Machine-learning estimates, not calculations

Within ML-DFT-HSE06, the (S_{C} + S_{Si}) complex in 4H-SiC is found to have an Eb (isolated defects minus complex) for S_{C}^{×} + S_{Si}^{×} → (S_{C}–S_{Si})^{×} of 1.82 eV. The (N_{O} + N_{i}) complex in rutile SnO2 [P42/mnm] was studied in estimated DFT-HSE06, where its Eb (isolated defects minus complex) for N_{O}^{×} + N_{i}^{••} → (N_{O}–N_{i})^{••} equals 1.82 eV. Within ML-predicted DFT-HSE06, the (As_{N} + Hf_{Al}) complex in wurtzite AlN (remark: shallow levels aren't counted) is found to have a charge-state transition level (+4/+3) referenced to the VBM of 0.14 eV. The (Te_{P} + F_{i}) complex in 3C-GaP was studied in surrogate DFT-HSE06, where its Eb (isolated defects minus complex) for Te_{P}^{•} + F_{i}′ → (Te_{P}–F_{i})^{×} equals 0.55 eV.